Estimates for ideal, clean interfaces

{"formula": "Pnma SrGd2O4(001) covered by I4/mmm Ca4Bi2O(001)", "xc": "estimated r2SCAN+rVV10", "work per unit area to separate the interface into two free surfaces [J/m²]": 0.74}
{"formula": "Pmmn RuB2(100) covered by P6_3/mmc WB2(0001)", "xc": "estimated r2SCAN+rVV10", "work per unit area to separate the interface into two free surfaces [J/m²]": 5.23}
{"formula": "I4_1/amd SrCu2O2(100) covered by P6_3/mmc WS2(0001)", "xc": "estimated r2SCAN+rVV10", "work per unit area to separate the interface into two free surfaces [J/m²]": 0.66}
{"formula": "Immm Ti3B4(001) on Fm-3m Ag(111)", "xc": "estimated r2SCAN+rVV10", "work per unit area to separate the interface into two free surfaces [J/m²]": 2.39}
{"formula": "P4_2/mnm ZnSb2O6(101) covered by Pmmn Cu3Al(100)", "xc": "estimated r2SCAN+rVV10", "remark": "this method failed a lab check: work of separation", "work per unit area to separate the interface into two free surfaces [J/m²]": 1.87}
{"formula": "Fm-3m BaSe(100) on R-3m NaInSe2(11-20)", "xc": "estimated r2SCAN+rVV10", "work per unit area to separate the interface into two free surfaces [J/m²]": 0.54}
{"formula": "P4mm BaTiO3(100) on I4/mmm SnF4(001)", "xc": "estimated r2SCAN+rVV10", "work per unit area to separate the interface into two free surfaces [J/m²]": 0.66}
{"formula": "P-3m1 La2O3(01-11) covered by Fm-3m Rh(110)", "xc": "estimated r2SCAN+rVV10", "remark": "this method failed a lab check: work of separation", "work per unit area to separate the interface into two free surfaces [J/m²]": 1.55}
{"formula": "P6_3/mmc BaAgP(0001) covered by P6_3/mmc Pt2Si3(0001)", "xc": "estimated r2SCAN+rVV10", "remark": "this method failed a lab check: work of separation", "work per unit area to separate the interface into two free surfaces [J/m²]": 0.86}
{"formula": "Fm-3m NdTe(100) covered by Pnma Ni2Si(100)", "xc": "estimated r2SCAN+rVV10", "work per unit area to separate the interface into two free surfaces [J/m²]": 2.12}
{"formula": "Ca(001) on WSi2(110) (molybdenum disilicide structure)", "xc": "estimated r2SCAN+rVV10", "remark": "this method has passed no lab check, and failed one on pairs that react", "reversible work per unit area to separate the interface into two free surfaces [J/m²]": 2.13}
{"formula": "Fdd2 Sr3As4(010) covered by I4/mmm WSi2(110)", "xc": "estimated r2SCAN+rVV10", "remark": "this method failed a lab check: work of separation", "work per unit area to separate the interface into two free surfaces [J/m²]": 1.5}